- Cr₂OCl₄(201) surface [C2/m]: ML-r²SCAN+U surface energy per unit area 0.16 J/m²
- junction between Cd₀.₈₁₂₅Zn₀.₁₈₇₅Se and Ga₀.₈₁₂₅In₀.₁₈₇₅Sb on a (001) In₀.₃₇₅Ga₀.₆₂₅Sb substrate: ML-HSE06 + spin-orbit coupling (remark: this method failed a lab check) band offset VBM(Zn₀.₁₈₇₅Cd₀.₈₁₂₅Se) − VBM(In₀.₁₈₇₅Ga₀.₈₁₂₅Sb) -1.28 eV